Predictions of a model fitted to DFT for known or invented materials

Calculations on triclinic MgMoO4 in P-1, #2 with ML-r²SCAN yield a shear modulus of 34.4 GPa.